Machine-learned estimates follow: all values approximate what the named method would give, and none is a calculation or measurement. Some random noise has been added.

This section concerns a pair made of Mg at the Ge position and Ag at the Ge position in zinc-blende Si₀.₅Ge₀.₅ (ordered arrangement of the alloy atoms), whose Eb (neutral defects, positive = bound) in surrogate DFT-HSE06 is 0.88 eV.
Entry for an extra vanadium atom between lattice sites attached to a monovacancy with one Al substituted in its first shell in diamond-cubic germanium (Fd3̄m): surrogate DFT-HSE06 interstitial binding energy (relative to the existing neutral cluster and a distant neutral interstitial, positive if bound) = 2.6 eV.
Applied to a monovacancy with three Sn substituted in its first shell in diamond cubic elemental silicon with interstitial Ni attached, surrogate DFT-HSE06 gives the interstitial trapping energy (energy before capture minus energy after, neutral charge states throughout) as 1.4 eV.
Applied to the magnesium–scandium complex (Mg_Si–Sc_Si) in elemental silicon, surrogate DFT-HSE06 gives the binding energy (positive if they attract) (between neutral defects) as 1.9 eV.
Checked the surrogate DFT-HSE06 E_bind (neutral pair from neutral constituents, positive = bound) for a Be–B defect pair (Be_{Ge}–B_{Ge}) in Ge (germanium) and got -0.03 eV.
In this work, the E_b (neutral defects, isolated defects minus complex) for a Ru substitutional paired with an Y substitutional (Ru_Si–Y_Si) in diamond cubic Si (Fd-3m) at the surrogate DFT-HSE06 level is 2.16 eV.
In the case of the complex formed by substitutional arsenic and substitutional gold in diamond-cubic Ge (Fd$\bar{3}$m, #227), the binding energy (positive if they attract) (between neutral defects) from surrogate DFT-HSE06 is 0.9 eV.
Within the surrogate DFT-HSE06 approximation, the pair binding energy for neutral defects (positive means attraction) for the niobium–chromium complex (Nbᵢ–Crᵢ) in Ge takes the value 1.78 eV.
In this work, the binding energy of the complex (energy cost of separating the pair) for neutral defects for the complex formed by a substitutional Sb dopant and interstitial Nb in diamond-cubic Ge at the surrogate DFT-HSE06 level is 0.4 eV.
The value we adopt for the surrogate DFT-HSE06 neutral-interstitial binding energy of Si containing an extra Pd atom between lattice sites attached to a cluster of one C substituted next to a vacancy is 3.97 eV.
Evaluating the binding energy of the complex for neutral pair from neutral constituents (energy cost of separating the pair) for a bismuth–calcium defect pair (Bi_Ge–Ca_Ge) in diamond-cubic germanium (Fd-3m) with surrogate DFT-HSE06 gives 1.68 eV.
Within the surrogate DFT-HSE06 approximation, the pair binding energy (neutral pair from neutral constituents, isolated defects minus complex) for a Se substitutional on Si adjacent to a N substitutional on Si in zinc blende SiGe (an ordered alloy) takes the value 0.96 eV.
The entry for a vacant site bordered by one Be in substitutional positions in diamond-cubic Ge (Fd-3m) after capturing an extra Mo atom between lattice sites (remark: all defects neutral) records the surrogate DFT-HSE06 interstitial trapping energy as about 3.0 eV.
Surrogate DFT-HSE06 complex binding energy for neutral pair from neutral constituents (positive if bound) for the Va_Ge–Sb_Si complex in zinc-blende Si₀.₅Ge₀.₅ (F4̄3m, chemically ordered alloy): 1.41 eV.
